Ti3VNi12 (P3m1) by ML-r²SCAN → spin polarization of the current 7 %
monoclinic Ce5Hf2O12 (C2/m) by ML-r2SCAN+U → spin polarization of the current 100 %
Mn4InAg28Pt7 (P3121) by ML-r²SCAN → spin polarization of the current 28 %
triclinic Cu2AgP2 (P-1) by ML-r2SCAN+rVV10 → spin polarization of the current 17 %
trigonal Gd5Al7Fe14Cu7Ru2 (P3m1) by ML-r²SCAN → spin polarization of the current 13 %
Ho3In24Co8Pd4 (P4/m) by ML-r²SCAN (remark: 4f moments left out) → spin polarization of the current 26 %
cubic CoNi4In (F-43m) by ML-r²SCAN → spin polarization of the current 49 %
BaCuSb3 (F-43m) by ML-r2SCAN+rVV10 → spin polarization of the current 2 %
monoclinic Mn2Ga6Ni9As4 (P2/m) by ML-r²SCAN → spin polarization of the current 19 %
cubic V4GaFe4Ni3Ru4 (F-43m) by ML-r²SCAN → spin polarization of the current 7 %
Mn2CrAl (P4/mmm) by ML-r²SCAN → spin polarization of the current 47 %
rhombohedral Mn3VTe8 (R-3m) by ML-r2SCAN+rVV10 → spin polarization of the current 31 %